Sr2GeSb2 (P4/mbm)
functional: ML-r2SCAN+rVV10
minimum reflectance of the dip: 39.6 %

CuAuP6 (C2/m)
functional: ML-r2SCAN
CIE L*: 70.3

Ni<sub>6</sub>PdO<sub>8</sub> (Fm-3m, #225)
functional: ML-r2SCAN+U and HSE06
ionic dielectric constant: 4.7

NaCe<sub>2</sub>N<sub>3</sub> (Immm, #71)
functional: ML-r2SCAN
E<sub>g</sub> (r2SCAN, no SOC): 1.45 eV